# A fitted model's guesses for known or invented materials (not simulated directly)

We ran ML-r2SCAN+rVV10 with HSE06 band edges on the zirconium disulfide monolayer/silver(100) interface (remark: this method failed a lab check) and found that its electron injection barrier is 0.3 eV. We ran ML-r2SCAN+rVV10 with HSE06 band edges on monolayer BiOCl on Tl(10-10) (remark: this method failed a lab check) and found that its electron injection barrier is -0.4 eV. We ran ML-r2SCAN+rVV10 with HSE06 band edges on monolayer SnO on Cu(111) (remark: this method failed a lab check) and found that its electron injection barrier is 1.5 eV. We ran ML-r2SCAN+rVV10 with HSE06 band edges on the bismuth oxybromide monolayer/lead(110) interface (remark: this method failed a lab check) and found that its electron injection barrier is -0.5 eV.